{"formula": "ordered BiTe0.125Se0.875Rh", "sg": "P213", "case": "(100) slab, from the bulk band edges", "xc": "ML-DFT-r2SCAN", "E_vac − E_VBM [eV]": 4.81}
{"formula": "ordered Sr0.5Ca1.5As2O7", "sg": "P63/mmc", "case": "(0001) slab, from the bulk band edges", "xc": "ML-DFT-r2SCAN", "E_vac − E_VBM [eV]": 5.63}
{"formula": "SrMg2Al2Hg6As34", "sg": "I4/mmm", "case": "(001) slab, from the bulk band edges", "xc": "ML-DFT-HSE06", "E_vac − E_VBM [eV]": 4.94}
{"formula": "Sr3Fe2O6", "sg": "I4/mmm", "case": "(105) slab, from the bulk band edges", "xc": "ML-DFT-r2SCAN", "E_vac − E_VBM [eV]": 4.15}
{"formula": "Rb2LiBO3", "sg": "C2", "case": "(201) surface, from the bulk band edges", "xc": "ML-DFT-HSE06", "E_vac − E_VBM [eV]": 4.18}
{"formula": "PbTa2O6", "sg": "C2/c", "case": "(100) slab, from the bulk band edges", "xc": "ML-DFT-r2SCAN", "E_vac − E_VBM [eV]": 5.42}
{"formula": "RaB2O4", "sg": "R-3c", "case": "(31-42) slab, from the bulk band edges", "xc": "ML-DFT-HSE06", "E_vac − E_VBM [eV]": 6.84}
{"formula": "TlPrTe4", "sg": "P4/nbm", "case": "(101) slab, from the bulk band edges", "xc": "ML-r2SCAN+rVV10", "remark": "4f levels left out", "E_vac − E_VBM [eV]": 4.48}